Crystal	Space group	Case	Method	Remark	Result
Ag2InGaTe2Se2	C2	-	ML-r²SCAN+rVV10	-	vib. free energy (200 K) -18.1 meV per atom
La4Al16Pd4Ru	C2/c	-	ML-DFT-r2SCAN	-	E_coh with spin-orbit coupling 4.48 eV atom⁻¹
AuAg2Al3	P6/mmm	-	ML-DFT-r2SCAN	-	average sound velocity 2.39 km s⁻¹
ScHfY2	I41/amd	-	ML-DFT-r2SCAN	-	resistivity–mean free path product (ρλ) 19.6 ×10⁻¹⁶ Ω m²
K4NaI3Cl2	P212121	-	ML-r²SCAN+rVV10 shifted to the HSE06 gap	-	birefringence Δn at long wavelengths 0.0047
La2CoAlO6	P2_1/c	-	ML-r²SCAN+U shifted to the HSE06 gap	-	n(589 nm) 2.23
Ti2Nb6Mo	P-1	-	ML-DFT-r2SCAN	-	modulus of elasticity 115 GPa
R3m BaTiO3 (11-20) with a Pmc2_1 AlInN2 (100) [wurtzite (11-20)] overlayer, coincidence cell 2	-	-	ML-r²SCAN+rVV10 with HSE06 band edges	-	conduction band lineup (AlInN2 measured from BaTiO3) 0.91 eV
BaTeS3	Pnma	point defect Se_{S}, under the most favorable growth conditions for the defect	ML-r²SCAN+rVV10 with HSE06 band edges	further charges may be stable	ΔE_f(q = +2) with the Fermi energy at the VBM -0.16 eV
ScSiO3	Cmcm	-	ML-r²SCAN+U	-	mass-specific isochoric heat capacity at 298 K 0.701 J g⁻¹ K⁻¹
amorphous Si52Y33Al15 oxynitride with 7% N	-	-	ML-r²SCAN+rVV10	a learned potential made the glass	mean bond length 1.963 angstrom
Ni5O3Ge2	Cmcm	-	ML-DFT-r2SCAN	-	daylight transmission at 10 nm thickness 34.0 %